Read every value below as a machine-learned estimate of what the stated method would give, not as a calculation or measurement. Some random noise has been added.

For Mo(110) deposited over Al at 9.9 atoms per nm² on rhombohedral perovskite-type LaAlO3(10-14) (remark: not checked against measurements), the separation energy per unit area (after relaxation, impurity kept on the side that minimizes the energy) at the ML-estimated r2SCAN level of theory is 1.4 J/m2.
Using ML-estimated r2SCAN, we find that the relaxed work of separation for Ag(111) on K2NiF4-type Sr2TiO4(001) with a sheet density of 1.0e15 N atoms per cm² trapped beneath the film (remark: not checked against measurements) is 0.1 J/m2.
The ML-estimated r2SCAN+rVV10 data give the interfacial work of separation (both surfaces relaxed, impurity retained by the one that binds it more strongly) for an interface holding an amount of Cl equivalent to 1.29 ML between In(101) and aluminium diboride-type MgB2(10-11) (remark: this method has passed no lab check, and failed one on pairs that react) as 1.2 J/m².
Checked the ML-estimated r2SCAN+rVV10 separation energy per unit area (after relaxation, impurity kept on the side that minimizes the energy) for Cu(001) on TiSi-ended Ti5Si3(0001) (Mn5Si3 structure) with 2/3 ML of Si trapped beneath the film (remark: this method has passed no lab check, and failed one on pairs that react) and got 2.8 J/m².
ML-estimated r2SCAN+rVV10 predicts the work of separation after relaxation for the Bi(0001)-on-Al-ended V2AlC(0001) (211 MAX structure) interface carrying F at a coverage of 1 ML (remark: this method has passed no lab check, and failed one on pairs that react) to be 0.5 J/m2.
With exchange and correlation described by ML-estimated r2SCAN, the relaxed separation work (lower of the values for leaving the impurity on the film or on the substrate) for RuAl(110) on MnP-type NiGe(011) with H at a coverage of 0.14 ML between them (remark: not checked against measurements) is 2.2 J/m2.
ML-estimated r2SCAN+rVV10 | a layer of Au(111) on a substrate of B-ended CuAl2-type W2B(001) with C at a coverage of 1/2 ML sandwiched between them (remark: this method has passed no lab check, and failed one on pairs that react) | relaxed work of separation (impurity left on the energetically preferred surface) | about 1.6 J/m²
The separation energy per unit area (after relaxation, impurity kept on the side that minimizes the energy) that ML-estimated r2SCAN assigns to an interface holding H at an areal density of 4.1 nm^-2 between Sb(0001) and C40-type TaSi2(10-11) (remark: not checked against measurements) is 0.80 J/m².
ML-estimated r2SCAN+rVV10 | Cr(110)/TiSi-ended Mn5Si3-type Ti5Si3(10-11) with 13.1 H atoms per square nanometre between film and substrate (remark: this method has passed no lab check, and failed one on pairs that react) | work of adhesion (energy per area to part the interface into relaxed surfaces, leaving the impurity where the energy is lower) | 2.3 J/m²
Estimated work of separation for a layer of TiAl(101) on a substrate of HfO2(110) (polar orthorhombic hafnia structure) with an amount of Cl equivalent to 2/3 ML sandwiched between them (remark: this method failed a lab check: a work of adhesion's change between two substrates) (ML-estimated r2SCAN+rVV10): 0.9 J/m².
ML-estimated r2SCAN interfacial work of separation for Ti(0001) on Ti-ended Ti5Si3(10-11) (Mn5Si3 structure) with a sheet density of 1.6e14 F atoms per cm² where the two meet (remark: not checked against measurements): about 3.33 J/m2.
For a system consisting of Al(001) bonded to Al-ended AlB2(0001) (aluminium diboride structure) with B impurities at 3.2e14 cm⁻² in between (remark: this method has passed no lab check, and failed one on pairs that react), the ML-estimated r2SCAN+rVV10 relaxed work of separation (impurity left on the energetically preferred surface) is about 2.0 J/m².
Based on ML-estimated r2SCAN, the relaxed work of separation for the TiAl(101)/baddeleyite-type HfO2(-111) stack with 7.6 atoms/nm² of N between the layers (remark: not checked against measurements) is estimated at 1.4 J/m².
In the case of Ni(001)/zinc blende-type SiC(110) with Mg at a coverage of 0.72 ML between film and substrate (remark: not checked against measurements), the relaxed separation work (lower of the values for leaving the impurity on the film or on the substrate) from ML-estimated r2SCAN is 2.16 J/m².
